Predictions of a model fitted to DFT for known or invented materials (not simulated directly)

| Formula | Symmetry | Theory | Formation energy per atom [eV per atom] |
|---|---|---|---|
| ordered Mg0.125Zn0.875O | P3m1 | ML-HSE | -1.70 |
| Pt2Ir6B8Br3 | P-1 | ML-GGA-PBEsol | -0.22 |
| Pt2SnNi2Ga | C2 | ML-r²SCAN | -0.37 |
| Pb2SbIn3S8 | C2/m | ML-r²SCAN | -0.61 |
| K4Na3Ta8AgO24 | R-3m | ML-r²SCAN | -2.82 |
| Ni2Tb5Sb | I4/mcm | ML-r²SCAN | -0.57 |
| Ti2Fe4SiNiO12 | P-1 | ML-r²SCAN+U | -2.30 |
| Al3Rh4Mn | I4/mmm | ML-r²SCAN | -1.04 |
| TiGe3O8 | P21/c | ML-r²SCAN+U+rVV10 | -2.28 |
| Cr2Ti2O7 | C2/m | ML-r²SCAN+U | -2.81 |
| Be17Os3 | Im-3 | ML-r²SCAN | -0.20 |
| Zr2GaGe | P21/m | ML-r²SCAN | -0.82 |
| IrMg5Zn2 | I4/mcm | ML-r²SCAN | -0.20 |
| CrCuO2(OH)2 | Pm | ML-r²SCAN+rVV10 | -1.45 |
| ZnNiHo | P-62m | ML-r²SCAN | -0.46 |
| Ni16VNb7B16 | P2/m | ML-r²SCAN | -0.53 |
| Mg3SrSi4O12 | C2 | ML-r²SCAN | -3.11 |
| CuNi3La2Si4 | P-4m2 | ML-r²SCAN | -0.73 |
| Sn3ScPu2Na3K6Se12 | R3c | ML-r²SCAN+rVV10 | -1.38 |
| Rh2La2Ge | C2/c | ML-r²SCAN | -0.89 |
| Ti3Hf | I4/mmm | ML-r²SCAN | 0.08 |
| Fe5Ti4Cr | P4/mmm | ML-r²SCAN | -0.10 |
| C12H10CdN6O3 | P-1 | ML-r²SCAN+rVV10 | -0.13 |
| ZnHo2La3Ca2 | Cmc21 | ML-r²SCAN | -0.03 |
| LiRbSnS2 | C2/m | ML-r²SCAN+rVV10 | -1.10 |
| Sc2Cu3Sb2Pd4Pt | I4mm | ML-r²SCAN | -0.60 |
| PbZr7Hf3C9Sb | P3m1 | ML-GGA-PBEsol | -0.89 |
| Ni4VAl4As3O20 | P-1 | ML-r²SCAN+U | -2.11 |
| SnGa2Ag2 | P4/mbm | ML-r²SCAN | 0.14 |
| V6Sc3C8 | P31m | ML-GGA-PBEsol | -0.61 |
| Be2Bi5 | Pmmn | ML-r²SCAN+rVV10 | 0.14 |
| GaLiCOCl4 | P-1 | ML-r²SCAN+D4 | -1.36 |